Crystal & Symmetry & System & Functional & Migration barrier E$_m$ [eV] \\
\hline
Ti & Fm-3m & Ti migration by the interstitial mechanism, path: the easiest & ML-r2SCAN on a learned potential's paths & 0.2 \\
Na$_2$CdSiS$_4$ & No. 82 & Cd vacancy migration, ion charge: 1, path: the easiest & ML-r2SCAN on a learned potential's paths & 0.6 \\